According to ML-r²SCAN, CoMoN2 (P63/mmc, No. 194) has a stiffness matrix element C13 of 157 GPa.
At the ML-r²SCAN level, CsNdAs2O7 (P4/mmm, No. 123) shows a stiffness matrix element C13 of 39 GPa.
At the ML-r²SCAN+rVV10 level, C6H12CaO12Se2 (P-1, No. 2) shows a stiffness matrix element C13 of 20 GPa.
At the ML-r²SCAN level, BIrCu2 (P21/m, No. 11) shows a stiffness matrix element C13 of 157 GPa.
At the ML-r²SCAN level, Ga17Cu6Sn (P2/m, No. 10) shows a stiffness matrix element C13 of 56 GPa.
According to ML-r²SCAN, Mg16In8Co7Ir (Pmm2, No. 25) has a stiffness matrix element C13 of 36 GPa.
At the ML-r²SCAN level, Er3Al4Fe5Si7P3 (Cmcm, No. 63) shows a stiffness matrix element C13 of 69 GPa.
At the ML-r²SCAN level, Cu2ZnSiSe3S (Cm, No. 8) shows a stiffness matrix element C13 of 60 GPa.
According to ML-r²SCAN, FePtZn2 (P4/mmm, No. 123) has a stiffness matrix element C13 of 142 GPa.
At the ML-r²SCAN level, Sc3In4Fe3Si2Au3 (P-6) shows a stiffness matrix element C13 of 71 GPa.
According to ML-r²SCAN, KBC4O8 (Cmcm, No. 63) has a stiffness matrix element C13 of 13 GPa.
At the ML-r²SCAN+U and HSE06 level, PbCdCrNbO6 (Pc, No. 7) shows a stiffness matrix element C13 of 124 GPa.